Output of a DFT surrogate for known or invented materials (not first-principles results).

Task: estimate the ML-DFT (r2SCAN) result for a (100)-oriented MgCaLi3AsN4 surface (space group P2_1/m, No. 11).
Answer: ionization energy 3.31 eV

Q: What does ML-DFT (r2SCAN) give for the (010) surface of KB4CN3 (space group Pmm2)?
A: The ionization energy is 1.21 eV.

Q: What does ML-r2SCAN+rVV10 give for a (10-10)-oriented Mg4Sb2O9 surface (space group P-3c1, No. 165)?
A: The ionization energy is 6.29 eV.

Task: estimate the ML-DFT (r2SCAN) result for a (110)-oriented cubic aluminum nitride surface (space group F-43m, No. 216).
Answer: ionization energy 5.87 eV

Task: estimate the ML-DFT (r2SCAN) result for the (013) surface of SrCa2H6Cl12 (space group Fdd2).
Answer: ionization energy 7.81 eV

Q: What does ML-DFT (r2SCAN) give for a (010)-oriented GaKOCl2 surface (space group Pbcm, No. 57)?
A: The ionization energy is 6.85 eV.

Q: What does ML-r2SCAN+rVV10 give for a (001)-oriented Be2SiS4 surface (space group P2_1, No. 4)?
A: The ionization energy is 6.64 eV.

Q: What does ML-DFT (r2SCAN) give for a (110)-oriented TiYSbO6 surface (space group P4_2nm, No. 102)?
A: The ionization energy is 7.30 eV.